A fitted model's guesses for real and hypothetical materials (not first-principles results):

ML-r2SCAN+rVV10 run on Si-terminated FeSi-structured CoSi(111)–Sn(100) interface (remark: this method failed a lab check) finished: work of separation = 2.0 J/m²
ML-r2SCAN+rVV10 run on RuAl(110) on SiO2(111) (α-cristobalite structure) (remark: this method failed a lab check) finished: work of separation = 0.9 J/m²
ML-r2SCAN+rVV10 run on rock salt-structured KBr(110)–Sr(001) interface (remark: this method failed a lab check) finished: work of separation = 0.3 J/m²
ML-r2SCAN+rVV10 run on rutile-structured SnO2(101)–Au(001) interface (remark: this method failed a lab check) finished: work of separation = 1.2 J/m²
ML-r2SCAN+rVV10 run on TiO2-terminated cubic perovskite-structured BaTiO3(001)–Pt3Sn(111) interface (remark: this method failed a lab check) finished: work of separation = 1.2 J/m²
ML-r2SCAN+rVV10 run on fluorite-structured SrF2(111)–Ce(001) interface (remark: this method failed a lab check) finished: work of separation = 0.6 J/m²
ML-r2SCAN+rVV10 run on TiSi-terminated Mn5Si3-structured Ti5Si3(10−11)–Sc(0001) interface (remark: this method failed a lab check) finished: work of separation = 3.2 J/m²
ML-r2SCAN+rVV10 run on rhenium trioxide-structured ReO3(110)–Ga(010) interface (remark: this method failed a lab check) finished: work of separation = 1.1 J/m²
ML-r2SCAN+rVV10 run on Zr-terminated orthorhombic perovskite-structured CaZrO3(010)–CuPd(110) interface (remark: this method failed a lab check) finished: work of separation = 1.4 J/m²
ML-r2SCAN+rVV10 run on C40-structured TaSi2(0001)–CuPd(110) interface (remark: this method failed a lab check) finished: work of separation = 4.2 J/m²
ML-r2SCAN+rVV10 run on ThH2-structured Pt2Si(101)–CoAl(110) interface (remark: this method failed a lab check) finished: work of separation = 3.1 J/m²
ML-r2SCAN+rVV10 run on Si-terminated W5Si3-structured W5Si3(110)–Ga(010) interface (remark: this method failed a lab check) finished: work of separation = 2.2 J/m²